Predictions of a model fitted to DFT for known or invented materials (not simulated directly)

Within ML-r2SCAN with HSE06 band edges, Ta vacancy in YTaO4 in C2/c (in the growth that favours it most) (remark: further charges may be stable) is found to have an E_form (E_F at midgap) of 3.42 eV.

Within ML-r2SCAN with HSE06 band edges, an O vacancy in delafossite CuCrO₂ (growth conditions giving the lowest defect formation energy) (remark: further charges may be stable) is found to have an E_form (E_F at midgap) of 3.41 eV.

Substitutional Au on the Bi site in Bi₂Se₃O₁₂ in P2₁/c, No. 14 was studied in an ML model of the study of a defect (r2SCAN, against HSE06's band edges) (remark: further charges may be stable), where its ΔH_f of the defect at E_F = E_VBM + E_g/2 in its most favorable growth limit equals 1.70 eV.

Within ML-r2SCAN with HSE06 band edges, Ga on the Mg site in Mg₃GaAs₃ in Pnma, No. 62 (growth conditions giving the lowest defect formation energy) (remark: further charges may be stable) is found to have an E_form (E_F at midgap) of 0.56 eV.